compound; space group; method; E-modulus [GPa]
tetragonal ScPd5Ga; P4/mmm; ML-DFT-r2SCAN; 143